# Estimates from a network trained on simulations for possibly hypothetical materials (not first-principles results)

AgNiScF6 [I-4] was studied in ML-r²SCAN (remark: without LO-TO splitting), where its highest Γ-point phonon frequency equals 514 1/cm. Within ML-r²SCAN, C2H9Cl2NNiO4 [#4] (remark: without LO-TO splitting) is found to have a highest Γ-point phonon frequency of 3653 1/cm. Within ML-r²SCAN, Al2GeO5 [#187] (remark: without LO-TO splitting) is found to have a highest Γ-point phonon frequency of 940 1/cm. Sr2Pd2Al [C2/c] was studied in ML-r²SCAN (remark: without LO-TO splitting), where its highest Γ-point phonon frequency equals 270 1/cm. Within ML-r2SCAN+U, K2MnSn3O8 [#129] (remark: without LO-TO splitting) is found to have a highest Γ-point phonon frequency of 730 1/cm. Ba3Sn3PdO7 [#144] was studied in ML-r²SCAN (remark: without LO-TO splitting), where its highest Γ-point phonon frequency equals 668 1/cm. Nd2MgHfO6 [#14] was studied in ML-HSE (remark: without LO-TO splitting), where its highest Γ-point phonon frequency equals 692 1/cm. Within ML-r²SCAN, AlBSe3 [Cc] (remark: without LO-TO splitting) is found to have a highest Γ-point phonon frequency of 656 1/cm.